Approximate values: calculated results with some random noise added.

System: the selenium impurity in a cavity of the amorphous Ti0.50(Si,Ge)0.50 overlayer at its contact with the Si0.5Ge0.5 substrate (site 1, neighbouring 2 Ti, 3 Ge and 2 Si, sample 21); functional: approximate r²SCAN (VASP, relaxed); segregation energy from the bulk: about -2.28 eV.
What does approximate HSE06 (VASP, unrelaxed) give for the segregation energy from the bulk of wide sample 6 of the Si/amorphous Ti0.50Si0.50 interface with P in place of Si at site 5 of layer 1 (surrounded by 1 Ti and 4 Si)? -0.38 eV.
Approximate HSE06 + SOC | Se_Si in the film at the a-Ti0.50Si0.50/Si interface (wide sample 9, site 8, coordination: 5 Ti, 3 Si) | segregation energy from the bulk | -1.77 eV
With the approximate HSE06 + SOC functional, the segregation energy from the bulk for the arsenic dopant replacing silicon at site 1 of atomic plane 3 (coordinated by 4 Si) at the interface between silicon and amorphous Ti0.50Si0.50, sample 14 works out to about -0.60 eV.
When an amorphous Ti0.62Si0.38 contact on Si (sample 1) with Sn in place of the Si atom at site 15 in the film (adjacent to 7 Ti and 1 Si) is treated with approximate r²SCAN (VASP, relaxed, spin orbit: False), the segregation energy from the bulk is about 0.7 eV.
Approximate r²SCAN (VASP, relaxed, k points: 6) predicts the segregation energy from the bulk for the phosphorus dopant replacing silicon at site 1 of atomic plane 5 (coordinated by 4 Si) at the interface between silicon and amorphous Ti0.33Si0.67, sample 1 to be about -0.5 eV.
